Predictions of a model fitted to DFT for materials that may not exist (not first-principles results):

BeNaKB₃H₁₃(100) surface (No. 2) / ML-DFT (r2SCAN) / valence band maximum below the vacuum level 7.51 eV
Mo₃Ac₆CsPO₁₈ (No. 150) / ML-hybrid DFT (HSE06) / predicted band-gap energy 2.04 eV
a-ZrNaOx (Zr:Na = 86:14) / ML-r2SCAN+rVV10 (remark: a learned potential made the glass) / formation energy -3.56 eV per atom
CuZn (110)/ML molybdenum diselenide junction / ML-r2SCAN+rVV10 / work per unit area to rigidly separate the interface 0.67 J/m²
K₂GaB₅O₁₀·4H₂O (No. 20) / ML-hybrid DFT (HSE06) / predicted band-gap energy 6.81 eV
a-Si₀.₅₁Al₀.₃₃Y₀.₁₆Ox / ML-r2SCAN+rVV10 (remark: a learned potential made the glass) / mass density 3.01 g/cc
Rh₇Y₈ (No. 221) / ML-DFT (r2SCAN) / predicted band-gap energy 0.00 eV
lead titanate/calcium metasilicate heterostructure on a (001) YInO₃ substrate / an ML model of a dielectric-dependent hybrid + SOC (remark: this method failed a lab check) / valence band discontinuity ΔEv (positive if higher in PbTiO₃) 1.16 eV
InPd₂Sm₂(201) surface (No. 127) / ML-DFT (r2SCAN) / vacuum work function 3.45 eV
CuTi (No. 129), Cu and Ti on each other's sites, charge: 0 / ML-DFT (r2SCAN) / formation energy of a close antisite pair 1.80 eV
Fe₂NiO₄(10-10) surface (No. 158) / ML-r2SCAN+U+rVV10 / valence band maximum below the vacuum level 5.74 eV
amorphous SiO2/HfO2 with an oxide layer of 75% Pr and 25% Ga / ML-DFT (r2SCAN) (remark: a learned potential made the glass; this method failed a lab check; the HfO2 is largely crystalline) / threshold-voltage change (ΔVTH) -0.487 V
γ-VLi₃O₄, neutral missing O atom (Va_O), at the O-rich extreme / ML-DFT (r2SCAN) / formation enthalpy 5.73 eV
Ho3PdP2 (Pmc21) / ML-DFT (r2SCAN) / plasma frequency ωp 2.30 eV
AuIrO4 (C2/c) / ML-DFT (r2SCAN) / bulk modulus B 74 GPa
LiCa₄B₃O₉ (No. 40) / ML-DFT (r2SCAN) (remark: without LO-TO splitting) / highest Γ-point phonon frequency 1337 cm⁻¹
TlH16PdS10N4Cl5 (C2/m) / ML-r2SCAN+rVV10 / CBM effective mass 1.44 m₀
Cu2HgGeS4 (I-42m), Li on Hg's site, in the growth that favours it most / ML-r2SCAN with HSE06 band edges (remark: further charges may be stable) / formation energy for EF in the middle of the band gap 0.17 eV
Au₄PdMg (No. 12) / ML-DFT (r2SCAN) / enthalpy of formation -0.32 eV per atom
Ru₃Sb/a-HfO₂ / ML-DFT (r2SCAN) (remark: a learned potential made the glass) / unrelaxed Wad 0.54 J/m²
IrAg₂LaO₆ (No. 14) / ML-DFT (r2SCAN) / bulk resistivity at room temperature 152 μΩ-cm
cubic carbon (100)/cobalt sulfarsenide (010) heterointerface / ML-r2SCAN+rVV10 with HSE06 band edges / valence band discontinuity ΔEv (positive if higher in C) -0.10 eV
InAs₁₋ₓPₓ (x = 0.8125)/GaAs₁₋ₓSbₓ (x = 0.4375) heterostructure on a (110) InP substrate / ML-HSE06 + SOC (remark: this method failed a lab check) / conduction band discontinuity ΔEc (positive if higher in GaAs₀.₅₆₂₅Sb₀.₄₃₇₅) 0.13 eV
a-As–Sb–Te–Se (23 at.% As, 13 at.% Sb, 36 at.% Te and 28 at.% Se) / ML-r2SCAN with HSE06's shift (remark: a learned potential made the glass; this method failed a lab check) / predicted Tauc band gap 0.90 eV
In2AlAs3 (Cmc21), (100) surface / ML-DFT (r2SCAN) / valence band maximum below the vacuum level 5.36 eV
sodium (110)/silica (001) (α-cristobalite type) interface / ML-r2SCAN+rVV10 with HSE06 band edges / electron Schottky barrier 2.27 eV
Zr₂ScAg₂S₆ (No. 162) / ML-DFT (r2SCAN) / plasma frequency ωp 2.32 eV
Bi₃Re₂La₃O₁₆ (No. 4) / ML-r2SCAN+rVV10 / enthalpy of formation -2.37 eV per atom
SnCa₂S₄ (No. 122), missing S atom (VS) / ML-DD-RSH-CAM (remark: further charges may be stable) / (0/1-) thermodynamic transition level above the valence band edge 3.33 eV
Cr₅Sc₂C₅ (No. 2), neutral missing C atom (VC), at the C-rich extreme / ML-DFT (r2SCAN) / formation enthalpy 1.32 eV
RuNiMgP₂(100) surface (No. 119) / ML-DFT (r2SCAN) / vacuum work function 4.46 eV
SrAc (No. 225) / ML-DFT (r2SCAN) / bulk modulus B 15.7 GPa